Estimates, from a fitted model

# ML-estimated bandgap [electronvolts]; ML-estimated high-frequency dielectric constant; ML-estimated thermal conductivity [W m⁻¹ K⁻¹]; ML-estimated enthalpy of formation [eV/at.]
CsMn<sub>4</sub>H<sub>4</sub>BrN<sub>2</sub>O<sub>3</sub>: 3.16 3.4 1.9 -1.18
Pd<sub>0.5</sub>Pt<sub>0.5</sub>F<sub>4</sub>: 1.80 3.5 2.5 -1.38
Zn<sub>1.5</sub>Co<sub>0.5</sub>Te<sub>3</sub>O<sub>8</sub>: 3.27 4.2 1.4 -1.31
Y3ZnAlS7: 3.01 5.7 1.3 -1.93
Rb2AgGeCl6: 2.90 3.3 0.57 -1.49
ErPS: 1.25 11 3.3 -1.72
K5InSe4: 2.60 3.7 1.1 -1.26
BaAg<sub>2</sub>SiSe<sub>4</sub>: 1.79 6.4 0.47 -0.90
Ru<sub>0.9</sub>Rh<sub>0.1</sub>S<sub>1.92</sub>: 1.25 14 14 -0.67
Cu<sub>4.5</sub>As<sub>0.5</sub>P<sub>2</sub>O<sub>10</sub>: 2.72 3.6 2.3 -1.59
Eu<sub>3</sub>Tl<sub>2</sub>S<sub>4</sub>: 1.46 6.7 1.2 -1.73
SrCdSiSe<sub>4</sub> (space group Ama2, No. 40): 2.92 5.7 0.77 -1.14
CoSn<sub>0.6</sub>Ge<sub>0.4</sub>Te: 0.28 30 3.4 -0.24
Na<sub>0.85</sub>Tl<sub>0.15</sub>I: 4.02 3.4 0.54 -1.31
TlHgOS: 1.67 7.1 0.8 -0.49
FeAg<sub>2</sub>(PSe<sub>3</sub>)<sub>2</sub>: 1.34 8.0 1.1 -0.24
GaP<sub>2</sub>N<sub>3</sub>: 3.69 5.0 13 -0.40
Sb<sub>0.2</sub>O<sub>0.8</sub>: 3.04 3.7 7.2 -0.68
SiN: 3.77 4.5 100 -1.19
Br<sub>27</sub>Cr<sub>2</sub>Cs<sub>3</sub>Mn<sub>12</sub>Se<sub>3</sub>: 2.22 4.0 0.58 -1.23
PrS2P2: 1.34 9 1.7 -1.33
Rb2Sn(AsSe3)2: 1.47 6.8 0.67 -0.62
Ag<sub>2</sub>Ca<sub>3</sub>Si<sub>6</sub>O<sub>16</sub>: 4.93 2.8 1.8 -2.94
AlLiS<sub>2</sub>: 4.84 4.0 10 -1.50
BaAg<sub>2</sub>SnTe<sub>4</sub>: 0.88 9 0.48 -0.64
Zn<sub>0.98</sub>Co<sub>0.02</sub>F<sub>2</sub>: 7.57 2.2 6.2 -2.64
LiErMgTe<sub>3</sub>: 1.94 7.0 1.1 -1.29
Cs2AgIF2: 3.57 3.0 0.41 -2.02
K<sub>2</sub>Te<sub>3</sub>Zn<sub>2</sub>: 2.45 5.6 1.0 -0.87
Cs<sub>4</sub>CdI<sub>6</sub>: 4.22 3.1 0.37 -1.54
Hf<sub>0.8</sub>Y<sub>0.2</sub>O<sub>1.909</sub>: 5.46 4.3 2.1 -3.86
AuAsS4: 1.67 6.8 3.2 -0.06